ML-DFT-r2SCAN gives CaAu₂C₂Sr (space group I4/mmm, #139) a minimum Drude plasma frequency over polarization directions of 2.15 eV.

ML-r2SCAN+rVV10 gives ZrFe4P2 (space group P42/mnm) a minimum Drude plasma frequency over polarization directions of 2.94 eV.